Properties predicted by machine learning for materials that may not exist (not first-principles results):

[ML-r2SCAN+rVV10] CuAu(101)–S-ended Ti₂SC(0001) interface (remark: this method failed a lab check): equilibrium contact angle = 83 degrees
[ML-r2SCAN+rVV10] CuZn(110) on Ta2C(0001) (anti-CdI2 structure) (remark: this method failed a lab check): equilibrium contact angle = 0 degrees
[ML-r2SCAN+rVV10] Co(0001) on Zr-ended SrZrO3(101) (orthorhombic perovskite structure) (remark: this method failed a lab check): equilibrium contact angle = 113 degrees
[ML-r2SCAN+rVV10] CuAu(101)–Ti-ended Ti₃AlC₂(0001) interface (remark: this method failed a lab check): equilibrium contact angle = 0 degrees
[ML-r2SCAN+rVV10] Bi(0001)–TiSi-ended Ti₅Si₃(101̄1) interface (remark: this method failed a lab check): equilibrium contact angle = 0 degrees
[ML-r2SCAN+rVV10] Na(110) on Ti-ended CaTiO3(010) (orthorhombic perovskite structure) (remark: this method failed a lab check): equilibrium contact angle = 0 degrees
[ML-r2SCAN+rVV10] Cu(111)–IrSi(010) interface (remark: this method failed a lab check): equilibrium contact angle = 31 degrees
[ML-r2SCAN+rVV10] Mg(0001) on SnO2(101) (rutile structure) (remark: this method failed a lab check): equilibrium contact angle = 0 degrees
[ML-r2SCAN+rVV10] K(110)–rutile-type GeO₂(110) interface (remark: this method failed a lab check): equilibrium contact angle = 0 degrees
[ML-r2SCAN+rVV10] Cu₃Au(111)–NaF(110) interface (remark: this method failed a lab check): equilibrium contact angle = 131 degrees
[ML-r2SCAN+rVV10] Cr(110)–MgTiO₃(101̄4) interface (remark: this method failed a lab check): equilibrium contact angle = 116 degrees
[ML-r2SCAN+rVV10] Cu₃Au(111)–baddeleyite-type HfO₂(1̄11) interface (remark: this method failed a lab check): equilibrium contact angle = 115 degrees